Neural-network predictions for possibly hypothetical materials (not simulated directly).

Ca2NBr (R-3m) by ML-r2SCAN + spin-orbit coupling => conduction spin splitting coefficient α 0.000 eV Å